Machine-learning estimates (not calculations)

ML-r2SCAN shifted to the HSE06 gap gives FeSi₆Ge (P1, No. 1) a maximum theoretical PV efficiency for a 0.5-micrometer-thick absorber (direct absorption only) of 20.7 %.
ML-r2SCAN predicts that TaO₂(OH) (P1, No. 1) has a V/N of 10.7 Å3/atom.
ML-r2SCAN gives CaZnAgAl₂ (P4/nmm, No. 129) a real relative permittivity (n² − k²) at 633 nm of -7.8.
ML-r2SCAN gives La4Pt3Sn (Pmm2) a ρλ product along the least favorable axis of 51 ×10⁻¹⁶ Ω m².
ML-r2SCAN predicts that GaAl4As5 (P3m1) has a r2SCAN band gap without spin-orbit coupling of 1.60 eV.
ML-r2SCAN predicts that La₄Ru₂Pt (Cc, No. 9) has a R at λ = 550 nm of 54.9 %.
ML-r2SCAN + SOC gives C₁₃H₁₆Br₂Zr (P1̄, No. 2) a valence-band spin splitting of 0.00 meV.
ML-r2SCAN+U+rVV10 shifted to the HSE06 gap predicts that Rb3Be2I2Cl5 (I4/mmm) has a refractive index in the long-wavelength limit of 1.73.